Estimated by a model fitted to DFT

[surrogate r²SCAN+rVV10] zinc-blende BeTe(110)/tetragonal CuAlSe2(110) interface: work of separation = 1.18 J/m²
[surrogate r²SCAN+rVV10] rhombohedral Y2C(10-14)/CdSb-type ZnAs(010) interface (remark: this method failed a lab check: work of separation): work of separation = 1.98 J/m²
[surrogate r²SCAN+rVV10] Fm-3m MgSe(100) on Ibam SiSe2(010): work of separation = 0.21 J/m²
[surrogate r²SCAN+rVV10] Fm-3m Pt(111) on P4/mmm K2PdCl4(100) (remark: this method failed a lab check: work of separation): work of separation = 0.36 J/m²
[surrogate r²SCAN+rVV10] I4/mmm Ba3In2O6(001) on Pm-3m RbAu(110): work of separation = 0.47 J/m²
[surrogate r²SCAN+rVV10] Fd-3m Bi2Ir2O7(111) on R-3m KLaO2(0001) (remark: this method failed a lab check: work of separation): work of separation = 0.83 J/m²
[surrogate r²SCAN+rVV10] cubic ZrIr3(100)/trigonal IrGe4(10-10) interface: work of separation = 4.27 J/m²
[surrogate r²SCAN+rVV10] cubic HfB12(100)/tetragonal CaHCl(001) interface (remark: this method failed a lab check: work of separation): work of separation = 0.57 J/m²
[surrogate r²SCAN+rVV10] cubic LaRh2(111)/rhombohedral B6As(01-12) interface (remark: this method failed a lab check: work of separation): work of separation = 2.74 J/m²
[surrogate r²SCAN+rVV10] cubic LuMg(110)/hexagonal AuSn(0001) interface: work of separation = 3.04 J/m²
[surrogate r²SCAN+rVV10] Ni(001) on BeAl2O4(101) (olivine structure) (remark: this method failed a lab check: a work of adhesion's change between two substrates): work of separation = 1.58 J/m²
[surrogate r²SCAN+rVV10] A15 Nb3Au(110)/cubic CoSi2(110) interface: work of separation = 4.15 J/m²